{"compound": "amorphous SiO2/HfO2 with an oxide layer of 75% Sm and 25% La", "method": "ML-r2SCAN", "remark": "a learned potential made the glass; this method failed a lab check; the HfO2 is largely crystalline", "threshold shift [V]": -0.537}